Estimates, from a fitted model

MnSmLiH2O2 (No. 139) (RT): ML-estimated lattice constant a = 4.768 Å
A: ScRhI (P-3m1) has an ML-estimated lattice constant a of 4.33 ångströms.
The material of interest, Lu3Fe2C6 [P63/m], has an ML-estimated lattice constant a of 0.647 nm.